Estimated by a model fitted to DFT

trigonal Sb₂Te(0001)/orthorhombic Ca₂Si(100) interface
functional: surrogate r2SCAN+rVV10
remark: this method failed a lab check: work of separation
work of separation W_sep: 0.84 J m-2

R-3m Bi3Se4(0001) on Fm-3m Cs2PbCl6(111)
functional: surrogate r2SCAN+rVV10
remark: this method failed a lab check: work of separation
work of separation W_sep: 0.26 J m-2

hexagonal SrPd₅(112̄1)/rhombohedral NiS(112̄0) interface
functional: surrogate r2SCAN+rVV10
work of separation W_sep: 2.08 J m-2

cubic AuZn(111)/trigonal SiTe₂(011̄1) interface
functional: surrogate r2SCAN+rVV10
work of separation W_sep: 1.05 J m-2

cubic Pd₁₃Te₃(100)/B1 NaI(100) interface
functional: surrogate r2SCAN+rVV10
remark: this method failed a lab check: work of separation
work of separation W_sep: 0.73 J m-2

cubic BP(110)/orthorhombic CaBr₂(010) interface
functional: surrogate r2SCAN+rVV10
work of separation W_sep: 0.53 J m-2

rhombohedral CaCN₂(011̄2)/rhombohedral LaAlO₃(112̄0) interface
functional: surrogate r2SCAN+rVV10
work of separation W_sep: 1.06 J m-2

orthorhombic CsS(011)/cubic InSb(110) interface
functional: surrogate r2SCAN+rVV10
work of separation W_sep: 0.22 J m-2

orthorhombic CuTe(001)/rock-salt LiF(100) interface
functional: surrogate r2SCAN+rVV10
remark: this method failed a lab check: work of separation
work of separation W_sep: 0.17 J m-2

bcc Nb(110)/hexagonal Co(0001) interface
functional: surrogate r2SCAN+rVV10
work of separation W_sep: 4.74 J m-2

B2 VTc(111)/cubic YZn(110) interface
functional: surrogate r2SCAN+rVV10
work of separation W_sep: 3.61 J m-2

W(110) on a N-terminated ε-Fe2N-structured Ta₂N(112̄1) substrate
functional: surrogate r2SCAN+rVV10
remark: this method has passed no lab check, and failed one on pairs that react
work of separation W_sep: 3.93 J m-2

orthorhombic HfSi(210)/fcc Cu(110) interface
functional: surrogate r2SCAN+rVV10
work of separation W_sep: 2.94 J m-2

P63/mmc Mg(0001) on R-3c Cr2O3(01-12)
functional: surrogate r2SCAN+rVV10
remark: this method failed a lab check: work of separation
work of separation W_sep: 1.86 J m-2

Immm Nb3B4(001) on R-3 In6WO12(12-3-1)
functional: surrogate r2SCAN+rVV10
remark: this method failed a lab check: work of separation
work of separation W_sep: 3.35 J m-2

fcc Rh(100)/trigonal IrGe₄(0001) interface
functional: surrogate r2SCAN+rVV10
work of separation W_sep: 4.27 J m-2